Estimated by a model fitted to DFT

[ML-predicted r2SCAN+rVV10] C2/m NbTe2(20-1) on P-3m1 Ba3MgNb2O9(0001) (remark: this method failed a lab check: work of separation): W_sep = 0.6 J m-2
[ML-predicted r2SCAN+rVV10] YNiSb(110) with a ZrB2(10-11) overlayer (remark: this method failed a lab check: work of separation): W_sep = 2.5 J m-2
[ML-predicted r2SCAN+rVV10] Im-3m Ta(110) on Pnma MoGe2(001): W_sep = 4.3 J m-2
[ML-predicted r2SCAN+rVV10] Li2S(111) with a hexagonal MoTe2(0001) overlayer: W_sep = 0.3 J m-2